Neural-network predictions (not first-principles results)

[ML-r²SCAN+rVV10] HgSnSe (space group Cmme): spectral width of the hyperbolic regime = 0.001 eV
[ML-r²SCAN] SrAlRh (space group P4/nmm, #129): spectral width of the hyperbolic regime = 0.000 eV
[ML-r²SCAN] SrCaZr3 (space group Cmcm, #63): spectral width of the hyperbolic regime = 0.000 eV
[ML-r²SCAN+rVV10] BiSe (bismuth monoselenide) (space group P-3m1, #164): spectral width of the hyperbolic regime = 0.000 eV
[ML-r²SCAN] CaGe2S2 (space group P-3m1, #164): spectral width of the hyperbolic regime = 0.000 eV
[ML-r²SCAN] LaRh3Au9 (space group C2/m, #12): spectral width of the hyperbolic regime = 0.000 eV
[ML-r²SCAN] SrTl2 (space group P6_3/mmc, #194): spectral width of the hyperbolic regime = 0.000 eV
[ML-r²SCAN] Sr8EuY7Zn32 (space group Cm, #8): spectral width of the hyperbolic regime = 0.000 eV
[ML-r²SCAN] GaZnAl2 (space group P4/mmm, #123): spectral width of the hyperbolic regime = 0.000 eV
[ML-r²SCAN] Ba8Y2TaAl (space group Amm2, #38): spectral width of the hyperbolic regime = 0.000 eV
[ML-r²SCAN] LaTa2Al2Zn17 (space group P31m, #157): spectral width of the hyperbolic regime = 0.000 eV
[ML-r²SCAN] YGa5SiGe2Pd (space group Pm, #6): spectral width of the hyperbolic regime = 0.000 eV
[ML-r²SCAN] Ti4Zn2Ni6Sb3P3 (space group P4/nmm, #129): spectral width of the hyperbolic regime = 0.000 eV
[ML-r²SCAN] La2TeBi2 (space group C2/m, #12): spectral width of the hyperbolic regime = 0.000 eV
[ML-r²SCAN] Ba2PtSn (space group Amm2, #38): spectral width of the hyperbolic regime = 0.004 eV
[ML-r²SCAN] LaZn2Ga (space group Cmcm, #63): spectral width of the hyperbolic regime = 0.000 eV